Learned estimates of DFT results for real and hypothetical materials (not simulated directly).

Compound & Symmetry & System & Functional & Result \\
\hline
La$_3$ZrCu$_8$ & No. 1 & - & ML-r2SCAN & spin polarisation of the current -9 % \\
AgCrO$_4$ & No. 2 & - & ML-r2SCAN & maximum magnetic moment on an individual atom 0.4 μB \\
PbBi$_2$Sb$_2$O$_9$ & No. 36 & - & ML-r2SCAN & maximum shear piezoelectric coefficient d 31 pC/N \\
SrTi13VAg2Se9S3 & P1 & - & ML-r2SCAN & F$_{vib}$(600 K) -134 meV atom⁻¹ \\
Sc15Al10Zn3Ga4 & I4mm & - & ML-r2SCAN & stiffness matrix element C$_{33}$ 134 GPa \\
Ba$_2$PtTiO$_6$ & No. 14 & - & ML-r2SCAN & VB1–VB2 splitting 0.00 eV \\
CaSc$_4$Ag$_2$Rh$_7$ & No. 216 & - & ML-r2SCAN & reflectance at 550 nm 49 % \\
TaScAl2Ni2 & Amm2 & - & ML-r2SCAN & maximum plasma energy ħω_p 3.1 eV \\
Y$_2$Fe$_3$Si & No. 166 & - & ML-r2SCAN & maximum sphere-projected spin moment 2.6 μB \\
BeW$_6$O$_{12}$ & No. 148 & - & ML-r2SCAN & r2SCAN band gap without spin-orbit coupling 1.7 eV \\
Sc3NiGaS7 & P63 & - & ML-r²SCAN and HSE06 & energy harvesting figure of merit in the optimum orientation 0.7 GPa \\
LiSr$_6$ScO$_8$ & No. 123 & - & ML-r2SCAN & c-axis hole effective mass 2.9 mₑ \\
Y$_2$BeSiS$_4$ & No. 121 & at 300 K & ML-r2SCAN & phononic thermal diffusivity 2.6 mm²/s \\
SrAg2Sn & R-3m & - & ML-r2SCAN & imaginary part of the dielectric constant due to interband transitions at 1.25 eV 18 \\
BaCo$_2$S$_2$(001) & No. 139 & - & ML-r2SCAN & scalar surface stress ½ Tr f (positive if tensile) 0.5 N/m \\
BaLaAgS$_3$ & No. 55 & - & ML-r²SCAN+rVV10 and r²SCAN & stabilisation energy of the hole polaron 68 meV \\